Al3Ag7 (Pm, monoclinic) by ML-r2SCAN => estimated band gap 0.00 eV
a-Co0.42B0.31Nb0.27 by ML-r2SCAN (remark: a learned potential made the glass; the modulus is about 15% above a fully relaxed glass's) => Young's modulus E 215 GPa
CsGaW2O8 (P-3m1, trigonal) by ML-r2SCAN+U => hole mass 4.0 m₀
melt-quenched amorphous Te0.91S0.09 by ML-r2SCAN+rVV10 (remark: a learned potential made the glass) => material density 5.56 g/cc